samarium bismuth oxide (Sm₂Bi₄O₉) (C2) was studied in ML-r2SCANh, where its static dielectric constant equals 32.6.

NaAuICl (Cc) was studied in ML-HSEsol, where its static dielectric constant equals 5.38.

Within ML-HSEsol, Cd₄Si₄PN₇ (Pm) is found to have a static dielectric constant of 10.5.

Within ML-HSEsol, CsLaCdTe3 (Cmcm) is found to have a static dielectric constant of 11.4.

calcium aluminum oxide (Ca₂Al₂O₇) (P1̄) was studied in ML-r2SCAN+U and HSE06, where its static dielectric constant equals 8.5.

Ba₃P₄O₁₃ (P1̄) was studied in ML-DFT (r2SCAN), where its static dielectric constant equals 9.0.

InGeSnP (Pmc21) was studied in ML-r2SCAN+rVV10, where its static dielectric constant equals 15.9.

Cs₂Cl₃F (Aem2) was studied in ML-r2SCAN and r2SCAN+rVV10, where its static dielectric constant equals 6.14.

zinc hafnium titanium nitride (Zn₃HfTi₂N₆) (Cc) was studied in ML-r2SCANh, where its static dielectric constant equals 17.6.

Within ML-PBEsol+U, Fr₃(TeO₃)At (P3) is found to have a static dielectric constant of 7.8.

Ce₄Co₆CuBi₂O₁₆ (P1̄) was studied in ML-r2SCAN and HSE06, where its static dielectric constant equals 20.9.

radium scandium copper oxide (RaSc₂Cu₄O₄) (P1̄) was studied in ML-DFT (r2SCAN), where its static dielectric constant equals 18.3.

Within ML-r2SCAN and r2SCAN+rVV10, Mg₂Al₄Te₆SeS (F222) is found to have a static dielectric constant of 8.2.

Within ML-DFT (r2SCAN), Na₅Er₄Si₄O₁₆F (I4̄) is found to have a static dielectric constant of 11.2.

Within ML-DFT (r2SCAN), cesium potassium zinc oxide (Cs₂K₄Zn₂O₅) (P4₂/mnm) is found to have a static dielectric constant of 9.6.

BaSi2 (Pnma) was studied in ML-DFT (r2SCAN), where its static dielectric constant equals 16.9.

gallium tantalum oxide (GaTa₃O₆) (R3̄c) was studied in ML-r2SCANh, where its static dielectric constant equals 20.6.

Cs₃Bi₂H₅S₅ (P4/n) was studied in ML-DFT (r2SCAN), where its static dielectric constant equals 15.0.

Within ML-DFT (r2SCAN), Se2SrO(O2)2 (P-4m2) is found to have a static dielectric constant of 8.6.

SrCo2GeSe4 (I222) was studied in ML-r2SCAN and r2SCAN+rVV10, where its static dielectric constant equals 18.1.

Within ML-r2SCAN+U and HSE06, copper niobium oxide (Cu₂Nb₂O₇) (P2₁/c) is found to have a static dielectric constant of 18.3.

Within ML-r2SCAN+U+rVV10 and HSE06, cesium sodium manganese chloride (Cs₃NaMnCl₆) (P1̄) is found to have a static dielectric constant of 6.40.

Within ML-DFT (r2SCAN), magnesium aluminum boride (MgAl₂B₂₈) (Cm) is found to have a static dielectric constant of 16.7.

Within ML-r2SCAN+U and PBEsol+U, Fe₁₁Ti(PO₄)₈ (P1) is found to have a static dielectric constant of 9.8.

calcium tantalum nitride (Ca₂TaN₃) (C2/c) was studied in ML-DFT (r2SCAN), where its static dielectric constant equals 16.4.

Th₃SiSn₇Pb₂O₂₄ (P2/m) was studied in ML-DFT (r2SCAN), where its static dielectric constant equals 30.6.

Within ML-r2SCAN+U and HSE06, strontium vanadium oxide (SrV₄O₁₀) (P1̄) is found to have a static dielectric constant of 14.7.

Within ML-r2SCAN+U and HSE06, Bi2MnAlO6 (P1) is found to have a static dielectric constant of 40.1.

Li₄Ca(BO₃)₂ (Pnnm) was studied in ML-DFT (r2SCAN), where its static dielectric constant equals 7.5.

ScTa24Ga7N48 (P63) was studied in ML-DFT (r2SCAN), where its static dielectric constant equals 48.8.

Within ML-DFT (r2SCAN), AuSiP (Cm) is found to have a static dielectric constant of 16.2.

Within ML-r2SCAN and r2SCAN+rVV10, CuAlAs₂Se₆ (R3) is found to have a static dielectric constant of 13.0.